# Neural-network predictions

[ML-r²SCAN] Ta3Ni42MoW2 (P-3m1): N(EF) = 0.84 per eV per atom